Estimates, from a fitted model

ML-estimated enthalpy of formation ΔH_f [eV/atom]:
Au3Pb2In6Li6 -0.37
TlCl3 -0.82
Al10Zr7 -0.60
Ba2GeO4 -2.83
SmP4.5As0.5O14 -2.60
PbCd2Cl4 -1.15
Be2PtO4 -2.04
Sn3Ni2 -0.25
Y2Si2Se7 -1.27
RhNiB -0.34
TiGeRh2 -0.84
PdCl -0.47
V2NbGe -0.37
SbBr5 -0.47
Ga2Eu2BaO7 -2.95
NaAlH2CS5 -0.61
In8Hf3 -0.25
LiGdF4 [P-6] -4.03
Zn4V2H3GaO12 -1.89
Se3Pb2 -0.35
Si2Te5 [C2/c] -0.12
TaO3 -2.91
Ni3SO6 -1.41
V2Ni2S7 -0.73
SiOs3 -0.10
MgPH3O5 -2.09
Ge0.02Sn0.03SbS2 -0.25
NiK2Se2O8 [Pbca] -1.35
Hg3I2Br4 -0.50
Mn4V2O9 [P-3c1] -2.27
Fe1.071Sc0.02Eu1.908O4 -2.83
Mn3Mg14Cl18O11 -2.33